compound, symmetry, functional, total magnetic moment per atom [μB per atom]
Be2Si4C5, "P42/nmc, No. 137", ML-r2SCAN, 0.000
Cu2C5NH12Cl3, P-1, ML-r2SCAN+rVV10, 0.000
Nb9MoO17F17, "R-3m, No. 166", ML-r2SCAN+rVV10, 0.000
Ti8IrPd3, "P4/mmm, No. 123", ML-r2SCAN, 0.001
Mn2CoPd2Pt3Rh6, "P4/mmm, No. 123", ML-r2SCAN, 0.002
Ti2Ru3O10, "Cmmm, No. 65", ML-r2SCAN, 0.000
Mg2Pt2F, Cmce, ML-PBEsol, 0.000
Ba3MgGeN4, "Pnna, No. 52", ML-r2SCAN, 0.000
Mn2Pd7In2, "Imm2, No. 44", ML-r2SCAN, 0.000
Mg17GaAl11, Cm, ML-r2SCAN, 0.000
Mn5Al6In4O20, Pnma, ML-r2SCAN+U+rVV10, 0.000
Y2Ir3Zn, "R-3m, No. 166", ML-r2SCAN, 0.001